{"compound": "SrSO₄ (strontium sulphate)", "space_group": "No. 141", "method": "ML-r2SCAN shifted to the HSE06 gap", "theoretical maximum power conversion efficiency of a 0.5 μm thick solar cell from direct absorption [%]": 0.0}
{"compound": "CaV₃O₆", "space_group": "No. 35", "method": "ML-r²SCAN", "E_form (SOC) [eV atom⁻¹]": -2.73}
{"compound": "Ca2AgAu3Zn4", "space_group": "P-4m2", "method": "ML-r²SCAN", "modulus of hydrostatic compression [GPa]": 76}
{"compound": "Zr₂Be₂Zn", "space_group": "No. 65", "method": "ML-r²SCAN", "elastic modulus c66 [GPa]": 87.3}
{"compound": "BaCuAl2", "space_group": "R3m", "method": "ML-r²SCAN", "absorptive part of the interband relative permittivity at 2 eV": 11.7}
{"compound": "La₂MnIr₃Ge₄", "space_group": "No. 115", "method": "ML-r²SCAN", "ρλ product along the best axis [×10⁻¹⁶ Ω m²]": 15.2}
{"compound": "La8Ge8Pd11Au", "space_group": "P1", "method": "ML-r²SCAN", "absorptive part of the interband relative permittivity at 3 eV": 11.7}
{"compound": "Hf₄Ti₂In₃", "space_group": "No. 12", "method": "ML-r²SCAN", "Poisson coefficient": 0.315}
{"compound": "NaLaSe₂", "space_group": "No. 14", "method": "ML-r²SCAN", "Debye temp. (from avg. phonon frequency) [K]": 235}
{"compound": "BaTi₈Ga₂Ni₂Rh₉", "space_group": "No. 111", "method": "ML-r²SCAN", "elastic modulus c13 [GPa]": 94}
{"compound": "K₃GePSe₇", "space_group": "No. 2", "method": "ML-r²SCAN", "r2SCAN band gap without spin-orbit coupling [eV]": 1.86}
{"compound": "Ga2CO4Cl2", "space_group": "Pnma", "system": "at 300 K", "method": "ML-r²SCAN", "4ph percentage of the scattering rate of heat-carrying modes": 19.8}
{"compound": "CoZn₁₅", "space_group": "No. 123", "method": "ML-r²SCAN", "longitudinal sound velocity [km s⁻¹]": 4.34}
{"compound": "Li₃AlZrO₅", "space_group": "No. 33", "method": "ML-r²SCAN", "elastic modulus c11 [GPa]": 212}
{"compound": "Li₈CuN₃", "space_group": "No. 12", "method": "ML-r²SCAN", "elastic modulus c11 [GPa]": 129}
{"compound": "TbAs₄S₄", "space_group": "No. 14", "method": "ML-r2SCAN + SOC", "spin splitting of the conduction band [meV]": 0.0}